Neither calculated nor measured, every value below is a machine-learned model's estimate of what the named method would find. Some random noise has been added.

The entry for substitutional Se on the O site complexed with substitutional Si on the O site in A-La₂O₃ records the estimated DFT-HSE06 association energy for neutral pair from neutral constituents (> 0 is attractive) as -0.75 eV.
The value we adopt for the estimated DFT-HSE06 binding energy (neutral pair from neutral constituents, energy released on pairing) of the molybdenum interstitial paired with aluminum at the tin position in rutile SnO₂ (P4₂/mnm) is 4.29 eV.
If you need the relaxed separation work (lower of the values for leaving the impurity on the film or on the substrate) for calcium(111) deposited over nitrogen at 0.38 monolayer coverage on titanium nitride (110) (remark: not checked against measurements), estimated DFT-r2SCAN gives 2.87 J/m².
Based on estimated DFT-r2SCAN, the segregation energy (energy change on moving the dopant from inside the semiconductor to its most stable interface site) for the hafnium interstitial at the trichromium silicide/silicon(110) interface (remark: an idealized interface) is estimated at -3.1 eV.
In estimated DFT-r2SCAN, the interfacial work of separation (both surfaces relaxed, impurity retained by the one that binds it more strongly) associated with ruthenium aluminide (110) on WC-terminated ditungsten carbide (110) with boron at 0.25 monolayer coverage trapped beneath the film (remark: not checked against measurements) is about 3.60 J/m².
The table lists the estimated DFT-HSE06 Eb for neutral defects (energy cost of separating the pair) for the B-Zr pair (B_i–Zr_W) in 2H-tungsten(IV) sulfide (P6_3/mmc, no. 194) as 1.51 eV.
Method: estimated DFT-HSE06; property: Eb (positive means attraction) for neutral pair from neutral constituents; structure: the La-Zn pair (La_Si–Zn_Si) in zinc-blende Si0.5Ge0.5 (ordered alloy phase); value: 0.9 eV.
Here the film-substrate work of separation (including relaxation, with the impurity remaining on the surface where it is more stable) for gallium(010) in contact with cobalt monosilicide (001) across an interface containing 9.4 atoms of boron per square nanometre (remark: this method has passed no lab check, and failed one on pairs that react) is given by estimated r2SCAN+rVV10 as about 2.1 J/m².
The estimated DFT-r2SCAN prediction for the dopant segregation energy (best interface site relative to the semiconductor interior, negative if the interface is preferred) of a substitutional sulfur atom placed at the tin-on-silicon(001) interface (remark: an idealized interface) is -2.2 eV.
If you need the interfacial dopant segregation energy for the cadmium (hcp)/SiGe(110) interface with the niobium interstitial (remark: an idealized interface), estimated DFT-r2SCAN gives -1.15 eV.
In the case of a zinc-for-silicon substitution adjacent to a strontium-for-silicon substitution in zincblende SiGe (F$\bar{4}$3m, cubic, compositionally ordered alloy), the E$_{bind}$ (neutral defects, positive if bound) from estimated DFT-HSE06 is 1.0 eV.
At the estimated DFT-r2SCAN level, the segregation energy (dopant energy at the best interface site minus that inside the semiconductor) for an interstitial silver atom at the interface between In₀.₉P₀.₁O₁.₆ and silicon(001) (remark: an idealized interface; a learned potential made the glass) is -1.09 eV.
Checked the estimated DFT-r2SCAN segregation energy (dopant energy at the best interface site minus that inside the semiconductor) for ruthenium at an interstitial site located at the silicon(110)/TiPt₃ boundary (remark: an idealized interface) and got about -1.9 eV.
Within estimated DFT-r2SCAN, the interfacial dopant segregation energy for substitutional magnesium at the junction of tungsten disilicide (MoSi2 type) and germanium(110) (remark: an idealized interface) comes to about -2.11 eV.
Checked the estimated DFT-r2SCAN work of separation (relaxed, with the impurity staying on whichever surface gives the lower energy) for copper(111)/palladium silicide (0001) with carbon at a dose of 1.1e15 cm^-2 between film and substrate (remark: not checked against measurements) and got 1.2 J/m².
Modelling ruthenium dioxide (110) covered first with a sheet density of 5.1e14 oxygen atoms per cm² and then with platinum(111) (remark: not checked against measurements) with estimated DFT-r2SCAN, one finds that the relaxed interfacial work of separation is 1.1 J/m².
The estimated DFT-r2SCAN value of the interface segregation energy for the B_Si substitutional defect at the buried interface of niobium-covered silicon(001) (remark: an idealized interface) is -1.1 eV.
The predicted impurity-modified work of separation for the aluminum(111)-on-magnesium fluoride (110) interface carrying 8.8 carbon atoms per square nanometre (remark: this method failed a lab check: a work of adhesion's change between two substrates), using estimated r2SCAN+rVV10, is 0.5 J/m².
